Surrogate-model predictions

ML-estimated r2SCAN+rVV10 predicts that Fm-3m Cu(100) on Cmcm BaCu4S3(010) (remark: this method failed a lab check: work of separation) has a work of separation of 1.32 J/m^2.

ML-estimated r2SCAN+rVV10 predicts that t-HfO2(001) on a cubic Ba2MgWO6(100) substrate has a work of separation of 1.28 J/m^2.

ML-estimated r2SCAN+rVV10 predicts that Bi(0001) on Mo-ended Mo3Si(110) (A15 structure) (remark: this method has passed no lab check, and failed one on pairs that react) has a work of separation of 2.64 J/m^2.

ML-estimated r2SCAN+rVV10 gives rutile-type IrO2(100) on an orthorhombic V3B4(001) substrate a work of separation of 5.3 J/m^2.

ML-estimated r2SCAN+rVV10 gives P-31c Ti6O(0001) on Fm-3m ThN(100) a work of separation of 2.73 J/m^2.

ML-estimated r2SCAN+rVV10 gives tetragonal SrNb4O6(001) on a rhombohedral LaCuO2(01-12) substrate (remark: this method failed a lab check: work of separation) a work of separation of 1.02 J/m^2.

ML-estimated r2SCAN+rVV10 predicts that cuprite Cu2O(110) on an orthorhombic RbO(011) substrate has a work of separation of 1.05 J/m^2.

ML-estimated r2SCAN+rVV10 predicts that cubic Mo3Ge(110) on a CuAu-type NbIr(101) substrate has a work of separation of 4.54 J/m^2.

ML-estimated r2SCAN+rVV10 predicts that cubic Cu3Au(111) on a cubic ZnS(110) substrate (remark: this method failed a lab check: work of separation) has a work of separation of 1.09 J/m^2.

ML-estimated r2SCAN+rVV10 predicts that Pm-3n V3Ge(110) on Pm-3m LaZn(100) has a work of separation of 3.52 J/m^2.

ML-estimated r2SCAN+rVV10 predicts that hexagonal Zr5Si3(10-10) on a hexagonal MoP(0001) substrate has a work of separation of 4.81 J/m^2.

ML-estimated r2SCAN+rVV10 gives orthorhombic Ca3SiO(110) on a trigonal HfSe2(0001) substrate a work of separation of 0.95 J/m^2.

ML-estimated r2SCAN+rVV10 predicts that tetragonal BaNb7O9(001) on a cubic PbS(100) substrate (remark: this method failed a lab check: work of separation) has a work of separation of 1.24 J/m^2.

ML-estimated r2SCAN+rVV10 gives hexagonal VB2(10-11) on a cubic PrH2(111) substrate a work of separation of 2.08 J/m^2.

ML-estimated r2SCAN+rVV10 predicts that orthorhombic FeSe2(101) on a cubic perovskite RbGeI3(110) substrate has a work of separation of 0.3 J/m^2.

ML-estimated r2SCAN+rVV10 gives tetragonal BaTiO3(100) on a cubic Sc4C3(110) substrate a work of separation of 2.77 J/m^2.

ML-estimated r2SCAN+rVV10 gives Fm-3m Ag(111) on Pnma LaFeO3(100) (remark: this method failed a lab check: work of separation) a work of separation of 0.85 J/m^2.

ML-estimated r2SCAN+rVV10 gives face-centered cubic Th(100) on an orthorhombic SrSi6N8(010) substrate (remark: this method failed a lab check: work of separation) a work of separation of 2.45 J/m^2.

ML-estimated r2SCAN+rVV10 predicts that rhombohedral Al2O3(11-23) on a cubic RbI(100) substrate has a work of separation of 0.74 J/m^2.

ML-estimated r2SCAN+rVV10 predicts that face-centered cubic Pt(111) on a cubic Mo3Ge(100) substrate has a work of separation of 4.64 J/m^2.

ML-estimated r2SCAN+rVV10 gives a K(110)/SrVO3(110) stack (remark: this method has passed no lab check, and failed one on pairs that react) a work of separation of 0.83 J/m^2.

ML-estimated r2SCAN+rVV10 predicts that cubic ZrRh3(100) on a B2 TbZn(100) substrate has a work of separation of 4.53 J/m^2.

ML-estimated r2SCAN+rVV10 predicts that Im-3m Nb(110) on F-43m ZnTe(110) (remark: this method failed a lab check: work of separation) has a work of separation of 1.93 J/m^2.

ML-estimated r2SCAN+rVV10 predicts that monoclinic SrBiO3(010) on a cubic BAs(110) substrate has a work of separation of 2.33 J/m^2.

ML-estimated r2SCAN+rVV10 predicts that rhombohedral RbTmS2(10-11) on an orthorhombic PbBr2(101) substrate has a work of separation of 0.56 J/m^2.

ML-estimated r2SCAN+rVV10 predicts that half-Heusler ThNiSn(110) on a cubic Rb2O(110) substrate has a work of separation of 2.1 J/m^2.

ML-estimated r2SCAN+rVV10 gives P-3m1 Sb2Te(0001) on P42/mnm RuO2(100) a work of separation of 0.78 J/m^2.

ML-estimated r2SCAN+rVV10 gives hexagonal Li3As(0001) on an α-Li2O(111) substrate a work of separation of 0.6 J/m^2.

ML-estimated r2SCAN+rVV10 predicts that trigonal Ti2O(10-10) on a cubic Yb(100) substrate has a work of separation of 2.31 J/m^2.

ML-estimated r2SCAN+rVV10 gives cubic PtSn2(110) on a tetragonal Nb3B2(110) substrate a work of separation of 3.3 J/m^2.

ML-estimated r2SCAN+rVV10 predicts that cubic NiAl(111) on a 4H-CdBr2(0001) [4H polytype] substrate (remark: this method failed a lab check: work of separation) has a work of separation of 0.76 J/m^2.

ML-estimated r2SCAN+rVV10 predicts that tetragonal CoPt(001) on a tetragonal AgIn5Se8(001) substrate (remark: this method failed a lab check: work of separation) has a work of separation of 2.25 J/m^2.